Estimated by a model fitted to DFT

c-BN, pair made of substitutional silver on the boron site and substitutional tin on the boron site by estimated HSE06 hybrid DFT → pair binding energy for neutral pair from neutral constituents (energy released on pairing) 4.85 eV